Surrogate-model predictions

alpha-quartz SiO2 (P3221), Ga_O–Li_i / ML-predicted HSE06 / E_bind ((Ga_O–Li_i)^0 formed from Ga_O^- + Li_i^+, positive if bound): 1.81 eV
rutile TiO2 (P42/mnm), Cl on O's site next to S on O's site / ML-predicted HSE06 / E_bind ((Cl_O–S_O)^3+ formed from Cl_O^+ + S_O^2+, positive if bound): 0.17 eV
cubic BAs (F-43m), Be_B–Ti_B / ML-HSE06 (remark: shallow levels aren't counted) / (0/-) defect level below the bottom of the conduction band: 0.31 eV
beta-Si3N4 (P63/m), C_N–C_Si / estimated HSE06 (remark: shallow levels aren't counted) / (0/-) defect level below the bottom of the conduction band: 3.62 eV
wurtzite GaN (P63mc), As_N–F_N / estimated HSE06 / E_bind ((As_N–F_N)^0 formed from As_N^0 + F_N^0, positive if bound): 0.84 eV
Si2N2O (Cmc21), fluorine hopping between interstitial positions, orthorhombic, +1 charge state / ML-HSE06 / migration barrier: 1.68 eV
zinc-blende InP (F-43m), Ni on In's site next to Sn on In's site / ML-predicted HSE06 (remark: shallow levels aren't counted) / (+/0) defect level above the top of the valence band: 0.06 eV
theta-Al2O3, C_O–N_i / ML-predicted HSE06 (remark: shallow levels aren't counted) / (2-/3-) defect level above the top of the valence band: 5.43 eV
ZnO (P63mc), molybdenum hopping between interstitial positions, wurtzite, +3 charge state / ML-predicted r2SCAN / migration barrier: 1.21 eV
diamond cubic Si (Fd-3m), sodium interstitial complexed with a vanadium interstitial / surrogate HSE06 (remark: shallow levels aren't counted) / (2+/+) defect level above the top of the valence band: 0.57 eV
ZrSiO4 (I41/amd), Ga_Zr–In_Zr / estimated HSE06 / E_bind ((Ga_Zr–In_Zr)^+ formed from Ga_Zr^+ + In_Zr^0, positive if bound): 0.52 eV
HfO2 (Pca21), Mg_Hf–Te_O / surrogate HSE06 (remark: shallow levels aren't counted) / (2-/4-) defect level above the top of the valence band: 6.04 eV
rutile GeO2 (P42/mnm), Sb on Ge's site next to Ta on Ge's site / estimated HSE06 (remark: shallow levels aren't counted) / (2+/0) defect level below the bottom of the conduction band: 0.05 eV
SiC (F-43m), rhenium hopping between interstitial positions, 3C, -1 charge state / ML-predicted r2SCAN / migration barrier: 2.04 eV
monoclinic ZrO2 (P21/c), Sn_Zr–O_i / ML-predicted HSE06 / E_bind (Fermi energy at the conduction band edge, positive if bound): -0.2 eV
diamond (C), Mn on C's site next to a vacancy of C / surrogate HSE06 / E_bind ((Mn_C–Va_C)^+ formed from Mn_C^+ + Va_C^0, positive if bound): 8.36 eV
AlN (P63mc), diffusion of the Li_Al-Va_Al complex, wurtzite, -5 charge state / ML-r2SCAN / migration barrier: 2.12 eV
monoclinic Ga2O3, As_O–Li_Ga / ML-estimated HSE06 / E_bind ((As_O–Li_Ga)^+ formed from As_O^3+ + Li_Ga^2-, positive if bound): 3.74 eV
BN (F-43m), Ga on B's site next to Zn on B's site / ML-predicted HSE06 / E_bind (Fermi energy at the valence band edge, positive if bound): 0.15 eV
2H-MoS2, Ga_Mo–Re_Mo / surrogate HSE06 (remark: shallow levels aren't counted) / (0/-) defect level above the top of the valence band: 0.11 eV
rutile SnO2, Ag_Sn–Ca_Sn / estimated HSE06 (remark: shallow levels aren't counted) / (+/0) defect level above the top of the valence band: 0.47 eV
Al (Fm-3m), B migration by the vacancy mechanism, fcc, on Al's site, paired with a vacancy of Al / surrogate r2SCAN / migration barrier: 1.37 eV
ZnTe (F-43m), P migration by the interstitial mechanism, zinc-blende, charge +1 / ML-predicted HSE06 / migration barrier: 0.62 eV
TiC (Fm-3m), diffusion of the Ca_C-Va_C complex, rock-salt / ML-r2SCAN / migration barrier: 4.41 eV